# Estimates from a network trained on simulations for real and hypothetical materials (not simulated directly)

According to ML-r²SCAN+rVV10, BaCe2MnS5 (space group P-1) has a predicted smallest direct gap of 0.60 eV.
According to ML-DFT-r2SCAN, Pb₂OsIO₆ (space group I-4, No. 82) has a predicted smallest direct gap of 0.71 eV.
According to ML-DFT-HSE06, LaNdScAlO₆ (space group P2₁, No. 4) (remark: 4f levels left out) has a predicted smallest direct gap of 6.17 eV.
According to ML-r²SCAN+rVV10, Rb₂BaHfSiS₆ (space group Cc, No. 9) has a predicted smallest direct gap of 2.53 eV.
According to ML-DFT-HSE06, (H3O)HCrO4 (space group P21/c) has a predicted smallest direct gap of 4.42 eV.
At the ML-DFT-HSE06 level, Cs2InSeCl5 (space group I4/mmm) shows a predicted smallest direct gap of 3.09 eV.
At the ML-DFT-r2SCAN level, CsSnWO₄(AsO₄) (space group Pm, No. 6) shows a predicted smallest direct gap of 3.72 eV.
At the ML-DFT-HSE06 level, BaSrOS (space group Cmcm) shows a predicted smallest direct gap of 3.50 eV.
According to ML-r²SCAN+U, Tb₂FeSbO₇ (space group P1, No. 1) (remark: 4f levels left out) has a predicted smallest direct gap of 2.69 eV.
At the ML-DFT-HSE06 level, Si4Sn4Ge (space group P6222) shows a predicted smallest direct gap of 0.81 eV.
According to ML-DFT-HSE06, Rb₄IOF (space group I4mm, No. 107) has a predicted smallest direct gap of 2.17 eV.
At the ML-DFT-HSE06 level, Ca2GaSbS6 (space group P21/c) shows a predicted smallest direct gap of 1.44 eV.
According to ML-DFT-HSE06, VMoDyO₅ (space group C2/c, No. 15) (remark: 4f levels left out) has a predicted smallest direct gap of 1.37 eV.
According to ML-r²SCAN+D4, Li₅AsTe (space group P6₃/mmc, No. 194) has a predicted smallest direct gap of 2.42 eV.
At the ML-DFT-r2SCAN level, CsRbGa₂As₂S₇ (space group Imm2, No. 44) shows a predicted smallest direct gap of 2.77 eV.
According to ML-DFT-HSE06, Rb₃Ac₂AuS₄ (space group P2₁/c, No. 14) has a predicted smallest direct gap of 1.99 eV.
At the ML-DFT-HSE06 level, Na2Fe6Te3S3 (space group R3) shows a predicted smallest direct gap of 1.33 eV.
At the ML-DFT-HSE06 level, ZnAl₂Ta₂O₉ (space group R-3c, No. 167) shows a predicted smallest direct gap of 5.16 eV.
According to ML-r²SCAN+rVV10, WP₆F₁₈ (space group R-3, No. 148) has a predicted smallest direct gap of 2.00 eV.
According to ML-DFT-HSE06, Fr₂O (space group P-3m1, No. 164) has a predicted smallest direct gap of 2.15 eV.
At the ML-DFT-HSE06 level, C₃₂H₁₆Br₂GeN₈ (space group P-1, No. 2) shows a predicted smallest direct gap of 1.44 eV.
According to ML-r²SCAN+rVV10, C₁₀H₁₁NOS (space group R32, No. 155) has a predicted smallest direct gap of 3.36 eV.
According to ML-DFT-r2SCAN, Na₂TlYO₄ (space group P2/m, No. 10) has a predicted smallest direct gap of 1.91 eV.
At the ML-r²SCAN+U+rVV10 level, Ca3MgO2(O2)2 (space group P21/c) shows a predicted smallest direct gap of 3.74 eV.
At the ML-DFT-HSE06 level, Bi₃VO₇ (space group R3m, No. 160) shows a predicted smallest direct gap of 3.80 eV.
According to ML-DFT-HSE06, Cs2AuVBr6 (space group C2/m) has a predicted smallest direct gap of 1.95 eV.
According to ML-DFT-HSE06, RbK₂NbO₄ (space group I-42m, No. 121) has a predicted smallest direct gap of 5.55 eV.
At the ML-r²SCAN+U+rVV10 level, CuSb₂Mo₂O₁₂ (space group Cmm2, No. 35) shows a predicted smallest direct gap of 1.78 eV.
According to ML-r²SCAN+rVV10, LaSCl (space group Pmmn, No. 59) has a predicted smallest direct gap of 3.49 eV.
At the ML-DFT-HSE06 level, Ho6Cd2HgTe12 (space group P2/m) (remark: 4f levels left out) shows a predicted smallest direct gap of 1.17 eV.
According to ML-DFT-r2SCAN, In4SiO8 (space group C2/m) has a predicted smallest direct gap of 2.18 eV.
According to ML-GW (G₀W₀@r²SCAN), TlCrO₃ (space group Pnma, No. 62) has a predicted smallest direct gap of 0.97 eV.